ML estimates for possibly hypothetical materials:

## C15H30O4 (space group P1), (100) surface
ML-r2SCAN+rVV10 results
IP: 5.26 eV

## rhombohedral FeLiS2 (space group R32), (0001)-oriented surface
ML-r²SCAN results
IP: 5.18 eV

## tetragonal Ba2MnNbO6 (space group I4/mmm), (100)-oriented surface
ML-r²SCAN results
IP: 4.35 eV

## orthorhombic Ga6Mg5O14 (space group Pmma), (100)-oriented surface
ML-r²SCAN results
IP: 6.12 eV

## tetragonal Mn2N3P (space group P4_2/mnm), (100)-oriented surface
ML-r²SCAN results
IP: 4.19 eV

## orthorhombic AsKLi2 (space group Pmmn), (001)-oriented surface
ML-r²SCAN results
IP: 1.75 eV

## orthorhombic Rb2Se5Th2 (space group Immm), (103)-oriented surface
ML-r2SCAN+rVV10 results
IP: 4.82 eV

## CaNi2O2 (space group I41/amd), (100) surface
ML-r²SCAN results
IP: 3.49 eV

## triclinic N4Sr4Zr (space group P-1), (101)-oriented surface
ML-r²SCAN results
IP: 1.97 eV

## MgAl4SiP6 (space group P63/mmc), (10-11) surface
ML-PBEsol results
IP: 4.99 eV

## tetragonal O6PdTa2 (space group P4_2/mnm), (100)-oriented surface
ML-r2SCAN+U results
IP: 7.10 eV

## MgBr6 (space group P-1), (010) surface
ML-r2SCAN+rVV10 results
IP: 6.80 eV

## monoclinic O8Sb2Zn3 (space group P2_1/c), (10-1)-oriented surface
ML-r²SCAN results
IP: 7.31 eV

## monoclinic Hf5In2O16Sc2 (space group C2/m), (011)-oriented surface
ML-r²SCAN results
IP: 7.03 eV

## monoclinic H8O5S5 (space group Cm), (100)-oriented surface
ML-r2SCAN+rVV10 results
IP: 5.79 eV

## monoclinic NbO6TaZn (space group C2/m), (10-3)-oriented surface
ML-r²SCAN results
IP: 7.55 eV